Calculated results with some random noise added

wurtzite GaN, nearest-neighbor pair of interstitial nitrogen and substitutional scandium on the gallium sublattice | approximate HSE06 | charge transition level (0/-1) below the conduction band minimum 0.92 eV